Q: What does ML-r2SCAN+rVV10 give for Ra3SbO [Cmcm]?
A: The reflectance (450 nm) is 29 %.

Task: estimate the ML-r2SCAN meta-GGA result for Pd8Pt2In [C2/m].
Answer: reflectance (450 nm) 63 %

Q: What does ML-r2SCAN meta-GGA give for BaLaZn2Sn2 [P-3m1]?
A: The reflectance (450 nm) is 41 %.

Q: What does ML-r2SCAN meta-GGA give for AgPd5 [I4/mcm, no. 140]?
A: The reflectance (450 nm) is 61 %.